Estimates, from a fitted model

compound | ML-estimated C_33 [GPa]
Zn0.98Mn0.02O2H2 | 58
Ho2RhAl4Ge2 | 171
Ni0.97Mn0.03F2 | 206
Mg0.97Ca0.03O2H2 | 52
Sr(HO)2 | 35.5
BaAlPt5 | 263
Ni3Pt5 | 308
Be2SnO4 | 369